Machine-learning estimates, not calculations

{"formula": "fcc Cu(110)/rhombohedral YI₃(0001) interface", "xc": "ML-estimated r²SCAN+rVV10", "remark": "this method failed a lab check: work of separation", "work of separation [J/m²]": 0.42}